Estimates, from a fitted model

Columns: ML-estimated thermal conductivity [W/(m K)]; ML-estimated Young's modulus [GPa]; ML-estimated Hill shear modulus [GPa]; ML-estimated maximum zone-centre phonon frequency [cm⁻¹]
InAs0.62Sb0.38 is 8.1 64 26 220
Ho3Al5O12 is 9.3 277 110 870
Dy2Cd3P3Cl17O5 is 0.72 23.9 9 900
Pb0.9Sn0.1S is 1.09 70 28 120
CaMoAs2O8 is 2.12 80 31 980
NaLiSe is 2.86 49.3 21 340
Rb2PtSe2 is 1.30 39.3 15 210
LiNd(WO4)2 is 2.52 103 40 940
YO0.3B5.4 is 31.3 249 100 1300
NbH6NO4 is 1.25 45.2 18 3100
TiCS4 is 2.68 26.1 10 1200
Nd4P2Sn is 4.55 93 36 270
LaAsO0.75S2.25 is 1.19 61 24 580
Pt(SO3)2 (P2_1/c) is 5.2 33.6 13 1200
iron(III) iodide is 1.11 20.1 7.8 210
Cs3SnP7 is 1.00 24.9 10 510
Eu6Ta2SiO16 is 2.56 175 66 860
Sr2HN is 2.72 77 32 830
ZrNiO is 10.9 218 80 470
BeCs2SnSe4 is 0.78 23.2 9 520
Ti0.9La0.1O1.926 is 2.65 194 74 860
Cr2HgO7 is 1.78 34.3 13 990
Cu0.88Tl0.02Ag0.08InTe2 is 2.38 49.5 19 180
BeAl1.99Cr0.01O4 is 31.2 400 160 890